Surrogate-model predictions

1. LuIr2 (111) grown on Ir2P (111): surrogate r²SCAN+rVV10 work of separation 3.86 J/m²